Machine-learning estimates, not calculations

Q: What does estimated HSE06 give for In substituting for Mo paired with N on the S site in molybdenite (MoS2) in P63/mmc (remark: shallow levels aren't counted)?
A: The transition level above valence band (-2/-3) is 1.15 eV.

Q: What does ML-HSE06 give for B on the Al sublattice as a nearest neighbour of a single Ni atom replacing Al in zinc-blende AlAs (remark: shallow levels aren't counted)?
A: The transition level above valence band (0/-1) is 0.63 eV.